These calculated values have been blurred a little, so none is exact

compound & symmetry & case & theory & remark & result \\
\hline
Ge & Fd-3m & As migration by the interstitial mechanism, diamond-cubic, charge +1 & approximate r2SCAN meta-GGA & - & migration barrier for 3D percolation 0.38 eV \\
bulk 2H-WS2 & P6_3/mmc & titanium interstitial migration, doubly positive, unpaired electrons: 2 & approximate r2SCAN meta-GGA & r2SCAN's barrier changed by -0.15 eV from the smaller supercell to the larger, so it may not be converged in the cell's size & migration barrier within the (0 0 1) plane 1.33 eV \\
corundum Al2O3 & R-3c & cobalt interstitial migration, triply positive & approximate r2SCAN meta-GGA & At the highest saddle the closed shell isn't the lowest electronic state; If the spin changes on the way, to 4 unpaired electrons, the barrier in r2SCAN in the smaller cell could be as low as 4.15 eV; If the spin changes on the way, to 2 unpaired electrons, the barrier in r2SCAN could be as low as 3.87 eV; If the spin changes on the way, to 2 unpaired electrons, the barrier in HSE06 could be as low as 3.60 eV & migration barrier along [0 0 1] 4.61 eV \\
bulk 2H-MoS2 & P6_3/mmc & hydrogen interstitial migration, singly positive & approximate r2SCAN meta-GGA & - & migration barrier within the (0 0 1) plane 0.3 eV \\
tetragonal SnO & P4/nmm & vanadium interstitial migration, doubly positive, unpaired electrons: 3 & approximate r2SCAN meta-GGA & - & migration barrier within the (0 0 1) plane 1.65 eV \\
Ti & P63/mmc & H migration by the interstitial mechanism, hcp & approximate r2SCAN meta-GGA & - & migration barrier for 3D percolation 0.91 eV \\
β-Si3N4 & P6_3/m & silver interstitial migration, singly positive & approximate r2SCAN meta-GGA & - & migration barrier along [0 0 1] 0.02 eV \\
hcp Ru & P6_3/mmc & migration of the Pd(Ru)–V(Ru) pair & approximate r2SCAN meta-GGA & - & migration barrier for 3D percolation 2.36 eV \\
zinc blende BAs & F-43m & migration of the Fe(B)–V(B) pair, triply negative, unpaired electrons: 1 & approximate HSE06 hybrid DFT & If the spin changes on the way, to 3 unpaired electrons, the barrier in r2SCAN could be as low as 2.51 eV; In HSE06 the form with 3 unpaired electrons is 0.38 eV lower, and its own barrier is 2.86 eV; In r2SCAN, in the smaller cell, this record's own spin lies at only 2.30 eV at the highest saddle of the path with 3 unpaired electrons & migration barrier for 3D percolation 3.36 eV \\
zinc blende ZnTe & F-43m & nitrogen interstitial migration, singly negative & approximate r2SCAN meta-GGA & The final single points moved r2SCAN's barrier by +0.13 eV, so it depends on the k-points, or on which electronic state a run finds & migration barrier for 3D percolation 0.57 eV \\
ZrSiO4 & I41/amd & Cu migration by the interstitial mechanism, zircon-type, charge +2, unpaired electrons: 1 & approximate HSE06 hybrid DFT & - & migration barrier along [0 0 1] 0.3 eV \\
Cu & Fm-3m & Ga migration by the vacancy mechanism, fcc, on Cu's site, paired with a vacancy of Cu & approximate r2SCAN meta-GGA & - & migration barrier for 3D percolation 0.88 eV \\
GaP & F-43m & Si migration by the interstitial mechanism, zinc-blende, charge 0 & approximate HSE06 hybrid DFT & - & migration barrier for 3D percolation 0.78 eV \\
zinc blende ZnS & F-43m & migration of the Cu(Zn)–V(Zn) pair, triply negative & approximate r2SCAN meta-GGA & The guest and the vacancy have formal charges of one sign, so they may repel, and be kept together only by the definition & migration barrier for 3D percolation 0.79 eV \\
Pt & Fm-3m & Cu migration by the vacancy mechanism, fcc, on Pt's site, paired with a vacancy of Pt & approximate r2SCAN meta-GGA & - & migration barrier for 3D percolation 0.96 eV \\
GeO2 & P42/mnm & Cr migration by the interstitial mechanism, rutile, charge +3, unpaired electrons: 3 & approximate HSE06 hybrid DFT & - & migration barrier along [1 0 0] 1.72 eV \\
bixbyite In2O3 & Ia-3 & arsenic interstitial migration, net charge +5 & approximate r2SCAN meta-GGA & r2SCAN's barrier changed by -0.31 eV from the smaller supercell to the larger, so it may not be converged in the cell's size; In r2SCAN a form with the displaced host atom further from the guest, or the host further rearranged, lies up to 0.2 eV below the lowest compact form & migration barrier for 3D percolation 0.77 eV \\
rutile TiO2 & P4_2/mnm & migration of the N(O)–V(O) pair, singly positive & approximate r2SCAN meta-GGA & The test that the top is a first-order saddle didn't settle & migration barrier for 3D percolation 1.2 eV \\
LiTaO3 & R3c & Be migration by the interstitial mechanism, rhombohedral, charge +2 & approximate r2SCAN meta-GGA & - & migration barrier within the (0 0 1) plane 0.36 eV \\
orthorhombic YF3 & Pnma & platinum interstitial migration, net charge 0 & approximate r2SCAN meta-GGA & - & migration barrier along [0 1 0] 0.55 eV \\
β-Ga2O3 & C2/m & lithium interstitial migration, singly positive & approximate r2SCAN meta-GGA & - & migration barrier along [0 1 0] 0.35 eV \\
monoclinic ZrO2 & P2_1/c & migration of the Al(Zr)–V(Zr) pair, net charge -5 & approximate r2SCAN meta-GGA & The guest and the vacancy have formal charges of one sign, so they may repel, and be kept together only by the definition & migration barrier along [0 0 1] 1.73 eV \\
wurtzite AlN & P6_3mc & migration of the B(Al)–V(Al) pair, triply negative & approximate r2SCAN meta-GGA & - & migration barrier within the (0 0 1) plane 1.93 eV \\
zinc blende AlAs & F-43m & potassium interstitial migration, singly positive & approximate HSE06 hybrid DFT & - & migration barrier for 3D percolation 1.65 eV \\
InGaAs2 & P-4m2 & Ni migration by the interstitial mechanism, ordered zinc-blende, charge +1, unpaired electrons: 1 & approximate r2SCAN meta-GGA & The search reached its limit of time before it had tried every likely hop, so a lower path is likelier than usual & migration barrier within the (0 0 1) plane 0.3 eV \\
Si & Fd-3m & He migration by the interstitial mechanism, diamond-cubic, charge 0 & approximate HSE06 hybrid DFT & - & migration barrier for 3D percolation 0.89 eV \\
zinc blende BN & F-43m & migration of the O(N)–V(N) pair, doubly positive & approximate r2SCAN meta-GGA & The guest and the vacancy have formal charges of one sign, so they may repel, and be kept together only by the definition & migration barrier for 3D percolation 7.25 eV \\
polar orthorhombic HfO2 & Pca2_1 & indium interstitial migration, singly positive & approximate r2SCAN meta-GGA & - & migration barrier along [0 0 1] 1.18 eV \\
bixbyite Sc2O3 & Ia-3 & copper interstitial migration, singly positive & approximate HSE06 hybrid DFT & - & migration barrier for 3D percolation 0.34 eV \\
LaAlO3 & R-3c & Br migration by the interstitial mechanism, rhombohedral, charge +1 & approximate HSE06 hybrid DFT & - & migration barrier for 3D percolation 1.92 eV \\
bixbyite Y2O3 & Ia-3 & carbon interstitial migration, net charge +4 & approximate HSE06 hybrid DFT & - & migration barrier for 3D percolation 2.39 eV \\
zinc blende InP & F-43m & hydrogen interstitial migration, singly positive & approximate HSE06 hybrid DFT & - & migration barrier for 3D percolation 1.01 eV \\